Estimates, from a fitted model

Columns: ML-estimated lattice constant a [Å]; ML-estimated bulk modulus [GPa]; ML-estimated highest phonon frequency [cm⁻¹]; ML-estimated enthalpy of formation [eV/atom]; ML-estimated Debye temperature θ_D [K]
Ti₂.₉₅Zr₂.₀₅Sn₃ (P6₃/mcm, hexagonal) is 7.81 107 290 -0.62 320
F-43m Zn5Te4S is 6.38 57 300 -0.67 240
B1 Ge1 Yb1 (P6₃/mmc, hexagonal) is 3.755 103 590 -0.65 310
Mg1 Ni4 Yb1 (F4̄3m, cubic) is 7.12 133 310 -0.34 320
Cu4 Dy1 Fe8 (I4/mmm, tetragonal) is 8.16 131 320 -0.01 370
La₀.₉Sr₀.₁CoO₃ (R3̄c, rhombohedral) is 5.611 150 670 -2.6 430
Fe2 O8 P1 Ta1 (P4₂/mnm, tetragonal) is 5.950 139 1100 -2.4 480
Ga1 Ni5 Si1 (P4/mmm, tetragonal) is 3.616 183 370 -0.40 450
In1 Ir5 P1 (P4/mmm, tetragonal) is 4.151 256 370 -0.18 240
Ba3 In1 O6 Rh1 (R3̄c, rhombohedral) is 9.97 112 570 -2.4 330
ordered Sr₀.₂₅Ba₀.₇₅CO₃ (R32, rhombohedral) is 8.17 53 1500 -2.5 320
P4mm Nd2Ni2N2TeSe is 3.952 85 570 -1.1 260
B1 La1 Pd1 (P6₃/mmc, hexagonal) is 5.156 103 630 -0.59 250
P4/nmm SnBrF is 4.291 24.4 320 -1.6 150
Mo₀.₉Hf₀.₁ (Im3̄m, cubic) is 7.72 240 280 -0.07 410
R-3m NbN2O is 4.624 180 980 -1.2 530
Ba1 Cr1 F4 (I4/mcm, tetragonal) is 6.080 53 490 -3.5 290
Pm-3n Nb3Al0.18Au0.82 is 5.443 204 290 -0.16 290
Cs₀.₅K₀.₅ErO₂ (R3̄m, rhombohedral) is 3.485 89 510 -3.1 350
S₀.₉₅O₀.₀₅ (P3₁21, trigonal) is 10.35 9.5 710 -0.07 190
B6 Fe12 Zn1 (R3̄m, rhombohedral) is 6.31 214 630 -0.23 570
As1 F1 Sr1 Zn1 (P4/nmm, tetragonal) is 4.115 62 290 -2.0 320
P6/mmm GdIrSi is 6.34 142 360 -1.0 270
Cr₀.₄NiO₄Sc₁.₆ (Fd3̄m, cubic) is 8.49 188 700 -2.9 560
Cd2 Nd1 Ru9 (R3̄m, rhombohedral) is 6.090 193 290 0.06 280
P4/mbm Ti2ReN2 is 3.821 275 610 -1.3 550
P4/nmm SrFeSn is 4.496 49.2 210 -0.34 240
Lu₀.₄Sm₀.₆VO₄ (I4₁/amd, tetragonal) is 7.23 129 900 -3.2 400
La1 Ru1 Sc1 (P6̄2m, hexagonal) is 7.30 70 240 -0.41 200
Cu2 Ni1 Sn1 Te4 (I4̄, tetragonal) is 5.920 50 210 -0.20 200
Na₀.₉₄Rb₀.₀₆AuF₆ (R3̄, rhombohedral) is 6.60 22.5 600 -1.5 220
O2 Ru2 Yb1 (I4/mmm, tetragonal) is 3.938 192 510 -1.6 340